| crystal | symmetry | system | method | remark | result |
|---|---|---|---|---|---|
| interface of PbZrₓTi₁₋ₓO₃ (x = 0.75) with YInO₃, (001) orientation, at the in-plane lattice constant of SrTiO₃ | - | - | an ML model of a dielectric-dependent hybrid + SOC | this method failed a lab check | valence band discontinuity ΔEv (positive if higher in the first layer) 0.8 eV |
| Ag₆FeBr₈ | Cmcm | - | ML-HSE06 hybrid DFT | - | estimated VBM–CBM gap 2.2 eV |
| Pnma Ca2Sn(100) on I222 Ag2CaSnS4(001) | - | - | ML-r2SCAN+rVV10 | this method failed a lab check | work of separation 1.5 J m⁻² |
| interface of CaHfₓTi₁₋ₓO₃ (x = 0.25) with CaSnO₃, (001) orientation, at the in-plane lattice constant of PrScO₃ | - | - | an ML model of a dielectric-dependent hybrid + SOC | this method failed a lab check | conduction band discontinuity ΔEc (positive if higher in the second layer) 0.0 eV |
| KAs₂AgO₄ | Cmc2₁ | interstitial O, at the allowed chemical potentials that minimize its formation energy | ML-r2SCAN with HSE06 band edges | further charges may be stable | defect formation enthalpy with the Fermi energy at midgap 0.9 eV |
| interface of β-Ga₂O₃ with β-(InₓGa₁₋ₓ)₂O₃ (x = 0.25), (2̄01) orientation, at the in-plane lattice constant of β-Al₀.₇₅In₀.₅Ga₀.₇₅O₃ | - | - | an ML model of a dielectric-dependent hybrid + SOC | this method failed a lab check | valence band discontinuity ΔEv (positive if higher in the first layer) -0.2 eV |
| Mg2In5Co3Cu5Pt5 | R-3m | - | ML-r2SCAN meta-GGA | - | bulk modulus B0 139 GPa |
| a-Al₀.₇Ca₀.₃O₁.₃₅/1L MoSe₂ | - | - | ML-r2SCAN with hybrid band edges | a learned potential made the glass; this method failed a lab check | conduction band discontinuity (insulator relative to the semiconductor) 2.5 eV |
| SiGe7Pt6 | P63/mmc | - | ML-r2SCAN meta-GGA | - | shear modulus μ 52 GPa |
| BiZn₂TaO₆ | C2/c | - | ML-r2SCAN+rVV10 | - | bulk modulus B0 127 GPa |
| a-SiO₂/a-HfO₂ (oxide layer: 75% Sc + 25% Rb) | - | - | ML-r2SCAN meta-GGA | a learned potential made the glass; this method failed a lab check; the HfO2 is largely crystalline | threshold voltage shift -0.68 V |
| tetragonal Ni₃P(110) on orthorhombic Sc₂Se₃(111) | - | - | ML-r2SCAN+rVV10 | this method failed a lab check | work of separation 1.0 J m⁻² |
| CaMgAu₄ | Cmcm | V_Mg migration, path: the easiest | ML-r2SCAN on a learned potential's paths | - | activation energy for migration 1.0 eV |
| W₃Al on top of a-SiO₂ | - | - | ML-r2SCAN meta-GGA | a learned potential made the glass | unrelaxed Wad 1.2 J m⁻² |
| AgLa(SeO₄)₂ | C2/m | - | ML-r2SCAN+U | - | CBM effective mass 0.6 m₀ |
| LiSc3Ru8Ga4 | Pm-3m | (100) surface | ML-r2SCAN meta-GGA | - | surface energy 1.9 J m⁻² |